Machine-learning estimates, not calculations

Task: estimate the surrogate r²SCAN+rVV10 result for Cmc21 Sr2Nb2O7(010) on P4mm BaTiO3(210).
Answer: work of separation (WoS) 1.1 J m⁻²

Task: estimate the surrogate r²SCAN+rVV10 result for Zr$_{5}$Al$_{3}$C(10$\bar{1}$0) [P6$_{3}$/mcm]/ScAl$_{3}$(110) [Pm$\bar{3}$m].
Answer: work of separation (WoS) 2.5 J m⁻²